Learned estimates of DFT results for known or invented materials (not simulated directly):

## NiGeZnP₃ (space group Cm)
ML-r2SCAN results
longitudinal sound speed: 5.97 km/s

## Bi₂PtTi₆ (space group P6̄2m)
ML-r2SCAN results
longitudinal sound speed: 4.51 km/s

## Ag2NiPrF8 (space group P2/m)
ML-r2SCAN+U results
longitudinal sound speed: 3.71 km/s

## CuYCaS₃ (space group Pnma)
ML-r2SCAN+rVV10 results
longitudinal sound speed: 5.39 km/s

## Zn₂HfBa (space group Pmn2₁)
ML-r2SCAN results
longitudinal sound speed: 3.18 km/s

## Al₂Ir₂Ba (space group P4/nmm)
ML-r2SCAN results
longitudinal sound speed: 4.04 km/s

## Ta₂ZnNiLa (space group I4̄m2)
ML-r2SCAN results
longitudinal sound speed: 3.96 km/s

## LiZrSbS4 (space group Imma)
ML-r2SCAN+rVV10 results
longitudinal sound speed: 4.78 km/s

## SnIn₂Ba (space group Cmcm)
ML-r2SCAN+rVV10 results
longitudinal sound speed: 3.08 km/s

## Ni3In2Te2 (space group C2/m)
ML-r2SCAN results
longitudinal sound speed: 3.67 km/s

## CdCr₈Ba₇O₃₂ (space group I4₁/amd)
ML-r2SCAN results
longitudinal sound speed: 4.27 km/s

## LuRuB2 (space group Pnma)
ML-r2SCAN results
longitudinal sound speed: 6.02 km/s

## Pa₂ZnSc (space group P4/mmm)
ML-r2SCAN results
longitudinal sound speed: 3.81 km/s

## Ta₂Ti₆N (space group I4/mmm)
ML-r2SCAN results
longitudinal sound speed: 5.16 km/s

## Y12Sc3Ni7Rh5 (space group C2/m)
ML-r2SCAN results
longitudinal sound speed: 4.31 km/s

## SmLa5Mg4 (space group P4/mmm)
ML-r2SCAN results
longitudinal sound speed: 3.45 km/s

## BaP₂O₆ (barium metaphosphate) (space group C2/c)
ML-r2SCAN results
longitudinal sound speed: 4.85 km/s

## InZn₂Ca₂ (space group Cmmm)
ML-r2SCAN results
longitudinal sound speed: 4.10 km/s

## PdSbGe (space group P4/nmm)
ML-r2SCAN results
longitudinal sound speed: 4.03 km/s

## Sn₄Rh₄Ba₃ (space group I4̄3m)
ML-r2SCAN results
longitudinal sound speed: 4.00 km/s

## CuPdBaSb₂ (space group P4/nmm)
ML-r2SCAN results
longitudinal sound speed: 3.79 km/s

## La4AlSn3 (space group Pmm2)
ML-r2SCAN results
longitudinal sound speed: 4.00 km/s

## Hf7Rh2In2 (space group Immm)
ML-r2SCAN results
longitudinal sound speed: 4.02 km/s

## MgHg₂Se₃ (space group Cc)
ML-r2SCAN+rVV10 results
longitudinal sound speed: 3.25 km/s